Machine-learning estimates, not calculations

When the Fe_i-H_i complex in 4H-SiC in P63mc is calculated with estimated HSE06, the binding energy of the pair in charge state 0 is 1.33 eV.
We ran surrogate HSE06 on a complex of F at a site normally held by N and the B interstitial at nearest-neighbour separation in bulk hexagonal BN and found that its binding energy associated with F_N(0) + B_i(0) → F_N–B_i(0) is 4.33 eV.